Estimates for ideal, clean interfaces

## cubic ThNiSn(110)/tetragonal AgInTe₂(110)
ML-predicted r2SCAN+rVV10 results
work of separation: 1.7 J/m²

## trigonal TiTe₂(0001)/monoclinic Ag₂ZnSiS₄(010)
ML-predicted r2SCAN+rVV10 results
remark: this method failed a lab check: work of separation
work of separation: 0.3 J/m²

## orthorhombic TlF(100)/trigonal La₂O₃(01-11)
ML-predicted r2SCAN+rVV10 results
work of separation: 0.4 J/m²

## cubic ScNi₂(110)/hexagonal Zr(0001)
ML-predicted r2SCAN+rVV10 results
work of separation: 4.2 J/m²

## hexagonal Zn(0001)/orthorhombic V₆Si₅(110)
ML-predicted r2SCAN+rVV10 results
work of separation: 2.5 J/m²

## Pt(111) on WO3(−101) (monoclinic tungsten trioxide structure)
ML-predicted r2SCAN+rVV10 results
remark: this method failed a lab check: a work of adhesion's change between two substrates
work of separation: 0.5 J/m²

## tetragonal IrO₂(101)/hexagonal Ru(10-10)
ML-predicted r2SCAN+rVV10 results
work of separation: 4.2 J/m²

## NiAl(110) on NaTaO3(120) (orthorhombic perovskite structure)
ML-predicted r2SCAN+rVV10 results
remark: this method failed a lab check: a work of adhesion's change between two substrates
work of separation: 0.8 J/m²

## monoclinic Bi₂O₃(010)/hexagonal WSe₂(0001)
ML-predicted r2SCAN+rVV10 results
work of separation: 0.3 J/m²

## rhombohedral AlF₃(01-12)/tetragonal ZrGeO₄(001)
ML-predicted r2SCAN+rVV10 results
work of separation: 1.4 J/m²

## tetragonal Y₂BiO₂(101)/cubic Fe(111)
ML-predicted r2SCAN+rVV10 results
work of separation: 1.8 J/m²

## RuAl(110)/corundum-type Al₂O₃(01−12) interface
ML-predicted r2SCAN+rVV10 results
remark: this method failed a lab check: a work of adhesion's change between two substrates
work of separation: 1.5 J/m²

## orthorhombic ZrSi₂(010)/orthorhombic Pd₇Se₄(010)
ML-predicted r2SCAN+rVV10 results
work of separation: 3.8 J/m²

## hexagonal Ru(10-10)/cubic Au(110)
ML-predicted r2SCAN+rVV10 results
work of separation: 3.3 J/m²

## tetragonal BaHCl(001)/cubic GaSb(110)
ML-predicted r2SCAN+rVV10 results
work of separation: 0.2 J/m²

## orthorhombic HfGe₂(010)/cubic HfB₁₂(100)
ML-predicted r2SCAN+rVV10 results
work of separation: 3.5 J/m²